Estimates for ideal, clean interfaces

At the ML-estimated r²SCAN+rVV10 level, Bi2Ir2O7(111) (Fd-3m)/Rb2PtS2(011) (Immm) (remark: this method failed a lab check: work of separation) shows a W_sep of 0.8 J/m^2.

At the ML-estimated r²SCAN+rVV10 level, a K(110) coating on MoO3(100) (molybdite structure) (remark: this method failed a lab check: a work of adhesion's change between two substrates) shows a W_sep of 2.19 J/m^2.

At the ML-estimated r²SCAN+rVV10 level, HoHg(100) (Pm-3m)/SrSb2O6(10-12) (P-31m) (remark: this method failed a lab check: work of separation) shows a W_sep of 3.73 J/m^2.

At the ML-estimated r²SCAN+rVV10 level, Ta2Si(101) (I4/mcm)/NbGe2(10-10) (P6222) shows a W_sep of 3.65 J/m^2.

According to ML-estimated r²SCAN+rVV10, Pm-3n Cr3Si(111) on R3m InSe(0001) (remark: this method failed a lab check: work of separation) has a W_sep of 1.75 J/m^2.

According to ML-estimated r²SCAN+rVV10, Ta(111) (Im-3m)/Pt2Si(100) (I4/mmm) has a W_sep of 4.57 J/m^2.

At the ML-estimated r²SCAN+rVV10 level, CoSn2(100) (I4/mcm)/Al(100) (Fm-3m) shows a W_sep of 1.44 J/m^2.

According to ML-estimated r²SCAN+rVV10, Co2FeAl(100) (Fm-3m)/TiRe(100) (Pm-3m) has a W_sep of 4.63 J/m^2.

According to ML-estimated r²SCAN+rVV10, MoGe2(100) (Pnma)/Ag2BaSnSe4(010) (I222) (remark: this method failed a lab check: work of separation) has a W_sep of 1.36 J/m^2.

At the ML-estimated r²SCAN+rVV10 level, CdZnTe2(112) (P-4m2) [zincblende (110)]/BaBiO3(10-1) (C2/m) shows a W_sep of 0.92 J/m^2.

At the ML-estimated r²SCAN+rVV10 level, C2/m TiO(20-1) on Pm-3m YAg(110) shows a W_sep of 1.86 J/m^2.

According to ML-estimated r²SCAN+rVV10, a Mg(0001) coating on TiO2(110) (rutile structure) (remark: this method failed a lab check: a work of adhesion's change between two substrates) has a W_sep of 1.83 J/m^2.

According to ML-estimated r²SCAN+rVV10, CoSi(110) (P213)/LaPt2(110) (Fd-3m) has a W_sep of 3.17 J/m^2.

According to ML-estimated r²SCAN+rVV10, BaSrTi2O6(100) (I4mm) [perovskite (110)]/SrHfO3(001) (Pnma) has a W_sep of 2.94 J/m^2.

According to ML-estimated r²SCAN+rVV10, a Sc(0001) coating on CoSi(110) (FeSi structure) (remark: this method has passed no lab check, and failed one on pairs that react) has a W_sep of 3.63 J/m^2.

At the ML-estimated r²SCAN+rVV10 level, Hf2Si(211) (I4/mcm)/WN(10-10) (P-6m2) shows a W_sep of 3.19 J/m^2.

At the ML-estimated r²SCAN+rVV10 level, TbMg(111) (Pm-3m)/TiO2(101) (P42/mnm) (remark: this method failed a lab check: work of separation) shows a W_sep of 3.02 J/m^2.

At the ML-estimated r²SCAN+rVV10 level, Zr(0001) (P63/mmc)/Zr5Al3C(10-10) (P63/mcm) shows a W_sep of 3.31 J/m^2.

According to ML-estimated r²SCAN+rVV10, Pm-3m PrMg(100) on R-3m NaInS2(10-14) (remark: this method failed a lab check: work of separation) has a W_sep of 1.87 J/m^2.

According to ML-estimated r²SCAN+rVV10, Fm-3m AgBr(100) on I41/amd BaCu2O2(001) has a W_sep of 0.94 J/m^2.

According to ML-estimated r²SCAN+rVV10, Cu3AsS4(010) (Pmn21)/KF(100) (Fm-3m) has a W_sep of 0.22 J/m^2.

According to ML-estimated r²SCAN+rVV10, Ti5Al2C3(0001) (R-3m)/Cu3Al(100) (Pmmn) has a W_sep of 4.09 J/m^2.

According to ML-estimated r²SCAN+rVV10, a Zr(0001) coating on Al-terminated V2AlC(0001) (211 MAX structure) (remark: this method has passed no lab check, and failed one on pairs that react) has a W_sep of 3.47 J/m^2.

According to ML-estimated r²SCAN+rVV10, TiTe2(0001) (P-3m1)/AgCoO2(0001) (P63/mmc) (remark: this method failed a lab check: work of separation) has a W_sep of 1.23 J/m^2.

According to ML-estimated r²SCAN+rVV10, NbPd3(001) (I4/mmm)/Os(0001) (P63/mmc) has a W_sep of 5.55 J/m^2.

According to ML-estimated r²SCAN+rVV10, Cs2TeBr6(111) (Fm-3m)/CuPN2(100) (I-42d) has a W_sep of 0.49 J/m^2.

According to ML-estimated r²SCAN+rVV10, C2/m Ta2Te3(20-1) on I-42d CuInSe2(110) (remark: this method failed a lab check: work of separation) has a W_sep of 0.24 J/m^2.

According to ML-estimated r²SCAN+rVV10, Nb5Se4(110) (I4/m)/MoO2(001) (P42/mnm) has a W_sep of 1.49 J/m^2.

According to ML-estimated r²SCAN+rVV10, Ta3B2(111) (P4/mbm)/Co2MnSi(111) (Fm-3m) has a W_sep of 4.81 J/m^2.

At the ML-estimated r²SCAN+rVV10 level, SrZrO3(001) (Pnma)/MgAl2O4(110) (Fd-3m) shows a W_sep of 2.7 J/m^2.

According to ML-estimated r²SCAN+rVV10, Nb2Se(100) (C2/m)/W5Si3(100) (I4/mcm) has a W_sep of 2.21 J/m^2.

According to ML-estimated r²SCAN+rVV10, P63/mmc TaS2(0001) on Pm-3m ThRh3(100) has a W_sep of 2.65 J/m^2.